Machine-learning estimates, not calculations

BaNb7O9(001) grown on cubic BN(110) was studied in ML-predicted r2SCAN+rVV10 (remark: this method failed a lab check: work of separation), where its work of separation W_sep equals 1.11 J/m².